Crystal  Symmetry  Theory  Remark  Highest phonon wavenumber at q = 0 (without LO–TO splitting) [cm-1]
LiMg6Zn2GaTe10  P-4  ML-r2SCAN+rVV10  without LO-TO splitting  312
trigonal AgCo7Fe9F50  P-3  ML-r2SCAN+U  without LO-TO splitting  666
NaFeSn2O6  C2/c  ML-r2SCAN+U  without LO-TO splitting  754
trigonal InZn3B6PO12  P3m1  ML-DFT (r2SCAN)  without LO-TO splitting  1135